Formula, Symmetry, Case, Functional, Remark, Result
"C2/c VS4(11-1) on R-3m KLuS2(10-14), fit 3", -, -, ML-r2SCAN+rVV10 with HSE06 band edges, -, valence band lineup (VS4 measured from KLuS2) -0.02 eV
cubic NiAl(110)/rhombohedral CaCO3(10-11), -, -, ML-r2SCAN+rVV10 with HSE06 band edges, this method failed a lab check, Schottky barrier to the conduction band 3.31 eV
KAgHfCl6, P-1, -, ML-r2SCAN+rVV10, -, hole effective mass mp* 7.0 m_e
Tl2ZrO3, P21, (100) surface, ML-r2SCAN+rVV10, -, surface energy 0.32 J m⁻²